Estimates for ideal, clean interfaces

[ML-estimated r2SCAN+rVV10] Sn(100) on Ti-ended CaTiO3(010) (orthorhombic perovskite structure) (remark: this method failed a lab check: a work of adhesion's change between two substrates): work of interfacial separation per unit area = 0.56 J m-2
[ML-estimated r2SCAN+rVV10] cubic VH2 (110) on a cubic CdSe (100) substrate (remark: this method failed a lab check: work of separation): interface separation energy = 1.01 J m-2